Machine-learning estimates, not calculations

{"compound": "4H-SiC", "space_group": "P63mc", "system": "C–Zn defect pair (C_Si–Zn_C)", "method": "ML-HSE06", "remark": "shallow levels aren't counted", "transition level ε(+1/0) measured from the VBM [eV]": 0.82}